A fitted model's guesses for materials that may not exist (not first-principles results):

When the (11-20) face of Ca21HgSn6Te28 (calcium mercury tin telluride) (#148) (from the bulk band edges) is calculated with ML-HSE06, the ionisation energy is 4.5 eV. We ran ML-HSE06 on the (111) face of Ba2MgWO6 (barium magnesium tungsten oxide) (#225) (from the bulk band edges) and found that its ionisation energy is 4.8 eV. We ran ML-r2SCAN on the (110) face of MnSc4Se7 (manganese scandium selenide) (#8) (from the bulk band edges) and found that its ionisation energy is 5.5 eV. We ran ML-r2SCAN on the (114) face of Ba3GeO5 (#140) (from the bulk band edges) and found that its ionisation energy is 2.6 eV.